Zn2InSbTe2 (R3m), (11-20) surface by ML-r2SCAN+rVV10 -> ionization potential 5.07 eV
ZrO2 with a Pt3Cu overlayer by ML-r²SCAN (remark: a learned potential made the glass) -> work of separation W_sep without relaxation 1.61 J/m2
Sr6Hf2Sc3Fe10 (P1, No. 1) by ML-r²SCAN -> bulk modulus B_0 37.1 GPa
PbCu3O4 (Pmn21), Sm on Pb's site by an ML model of the study of a defect (r2SCAN, against HSE06's band edges) (remark: further charges may be stable) -> ΔE_f of the defect at midgap under optimal growth conditions for its formation 1.06 eV